ML estimates.

junction between PbHfO3 and KTaO3 on Ba0.5Sr0.5ZrO3(001) / an ML model of a dielectric-dependent hybrid + spin-orbit coupling (remark: this method failed a lab check) / valence band offset Ev(first layer) − Ev(second layer): 0.60 eV
Sr0.5Ca0.5SnO3/Y0.5Bi0.5GaO3 on SrTiO3(001) / an ML model of a dielectric-dependent hybrid + spin-orbit coupling (remark: this method failed a lab check) / valence band offset Ev(first layer) − Ev(second layer): -1.74 eV